Machine-learning estimates for possibly hypothetical materials

We ran ML-DFT (r2SCAN) on a-Si34.3Sr10.3O8.3N47.1 (remark: a learned potential made the glass) and found that its ε(0) is 10.1.
We ran ML-DFT (r2SCAN) on C3GaTi4 MAX phase and found that its intrinsic resistivity at 300 K is 19.6 μΩ·cm.
When BiBrCrO4 (C2/m) is calculated with ML-DFT (r2SCAN), the conduction-band effective mass is 2.68 m_0.
We ran ML-DFT (r2SCAN) on the Cr_S–S_Cr double antisite in CrS14Si2Y6 (P1) (charge: 0) and found that its E_f (close antisite pair) is 4.46 eV.
When Au4In3SbZr2 (P-4m2) is calculated with ML-DFT (r2SCAN), the ωp is 3.28 eV.
We ran ML-DFT (r2SCAN) on the Ti2AlC/AlSb(110) metal-semiconductor junction and found that its interfacial energy is 0.72 J/m^2.
When CuFeSnS4 (Imma) is calculated with ML-hybrid DFT (HSE06), the estimated VBM–CBM gap is 0.88 eV.
We ran ML-r2SCAN+rVV10 on C14H34B18CoOS4 (P1) and found that its G-modulus is 7.4 GPa.